Formula & Theory & Remark & φ$_{Bn}$ [eV] \\
\hline
Pm-3n Nb3Te(111) on I-42d CuAlTe2(110) & ML-r2SCAN+rVV10 with HSE06 band edges & this method failed a lab check & 1.29 \\
P4$_2$/mnm MoO$_2$(001)/Amm2 KNbO$_3$(100) Schottky contact & ML-r2SCAN+rVV10 with HSE06 band edges & this method failed a lab check & 0.00 \\